At the ML-r2SCAN+U level, Co2Sn2O7 (Fd-3m) shows a spontaneous magnetization of 0.26 T.
At the ML-r2SCAN+rVV10 level, K2SrCeS4 (P-3m1) shows an estimated minimum direct band gap of 1.4 eV.
According to ML-r²SCAN, YMoN3 (Ama2) has a vibrational free energy at 1000 K of -207 meV/atom.
At the ML-r²SCAN level, MnPdSi (P-62m) shows a vibrational energy at 0 K of 36 meV/atom.
At the ML-r2SCAN shifted to the HSE06 gap level, Na2P5NbO11 (P4/mbm) shows a RI at 589 nm (polarization ⊥ c) of 1.8.
According to ML-r²SCAN, Ba3MnAl3Si2 (P-1) has a N(EF) of 0.39 per eV per atom.
At the ML-r2SCAN+rVV10 level, K4ThZrSn2Te8 (P-3m1) shows a conduction-band effective mass along c of 2.7 m_e.
According to ML-r2SCAN shifted to the HSE06 gap, Na2PbF6 (P-3m1) has a birefringence value (Δn) at λ = 589 nm of 0.03.
According to ML-r²SCAN, Au2SbP2 (C2/m) has a figure of merit ρλ along the optimal transport axis of 90 ×10⁻¹⁶ Ω m².
According to ML-r²SCAN, SrSn(PO4)2 (C2/m) has a C11 of 126 GPa.
At the ML-r²SCAN level, Ca5(VO4)3Br (P63/m) (evaluated at temperature T = 300 K) shows a lattice thermal diffusivity αL of 0.5 mm²/s.
At the ML-r²SCAN level, La15Ga5Ni5Te14S21 (P-1) shows a first-moment Debye temperature of 296 K.
At the ML-r²SCAN level, Ca6AgSn8Pd12Rh5 (P-4) shows a C33 of 145 GPa.
At the ML-r²SCAN level, the neutral point defect V_O in Ba4Zr3O10 (I4/mmm) shows a total magnetic moment change ΔM upon vacancy formation of 0.00 μB.
At the ML-r²SCAN level, Mg2PdCu (P4/mmm) shows a bulk modulus of elasticity of 89 GPa.
According to ML-r2SCAN+rVV10 shifted to the HSE06 gap, K16Sr21Zn3Se28S4 (P21) has an α at 589 nm (direct transitions only) of 0 per μm.